Properties predicted by machine learning for real and hypothetical materials

Compound & Space group & Method & Remark & Predicted change in band gap per unit volumetric strain [eV] \\
\hline
perovskite ErLaO$_{3}$ & - & ML-DFT-r2SCAN & 4f levels left out & -1.75 \\
Al$_{7}$O$_{23}$P$_{5}$ & P1, No. 1 & ML-DFT-r2SCAN & - & -2.42 \\
V$_{2}$Ca$_{3}$O$_{8}$ & R-3m, No. 166 & ML-DFT-r2SCAN & - & -0.99 \\
In$_{6}$Sr$_{9}$Rb$_{3}$P$_{23}$ & C2/m, No. 12 & ML-r2SCAN+rVV10 & - & 0.24 \\
Ca9Zn6Te5S30 & P-1 & ML-DFT-r2SCAN & - & 0.89 \\
SbAtBr$_{2}$ & C2/m, No. 12 & ML-r2SCAN+rVV10 & - & 1.37 \\
Cu$_{2}$Si$_{5}$RhH$_{4}$SeCl & Pc, No. 7 & ML-DFT-r2SCAN & - & -0.19 \\
Cu2RuSiSe4 & I-42m & ML-DFT-r2SCAN & - & -0.62 \\
La$_{2}$CaI$_{6}$ & C2/m, No. 12 & ML-r2SCAN+rVV10 & - & 1.29 \\
In$_{2}$YN$_{3}$ & P6$_{3}$/mcm, No. 193 & ML-DFT-r2SCAN & - & -3.98 \\
sodalite-type Al$_{6}$Ca$_{4}$O$_{12}$Te & - & ML-DFT-r2SCAN & - & -5.77 \\
AgScSb2S5 & Cmc21 & ML-r2SCAN+rVV10 & - & 2.15 \\
V$_{2}$TiNaO$_{7}$ & P2$_{1}$/c, No. 14 & ML-r2SCAN+U & - & 1.15 \\
PbSr$_{2}$BaS$_{4}$ & Imma, No. 74 & ML-r2SCAN+rVV10 & - & 2.75 \\
Hf$_{3}$Ba$_{4}$Se$_{10}$ & I4/mmm, No. 139 & ML-r2SCAN+rVV10 & - & 2.21 \\
BaAuYTe$_{3}$ & P2$_{1}$/m, No. 11 & ML-r2SCAN+rVV10 & - & 1.75 \\
TaGa$_{3}$Ba$_{3}$Si$_{2}$O$_{14}$ & P321, No. 150 & ML-DFT-r2SCAN & - & -4.60 \\
ordered Mg$_{0.15}$Zn$_{0.8}$Cd$_{0.05}$S & P321, No. 150 & ML-r2SCAN+rVV10 & - & -4.04 \\
Cr$_{2}$Ga$_{4}$O$_{9}$ & P-3c1, No. 165 & ML-r2SCAN+U & - & -3.38 \\
ordered W$_{0.5}$Mo$_{0.5}$O$_{3}$ & R3m, No. 160 & ML-DFT-r2SCAN & - & 2.10 \\
C$_{16}$H$_{14}$Br$_{2}$CuN$_{4}$S$_{2}$ & P2$_{1}$/c, No. 14 & ML-r2SCAN+rVV10 & - & 0.16 \\
SeF$_{2}$ & C2, No. 5 & ML-r2SCAN+rVV10 & - & 0.82 \\
Cs3Na9(BO3)4 & Cm & ML-DFT-r2SCAN & - & -5.57 \\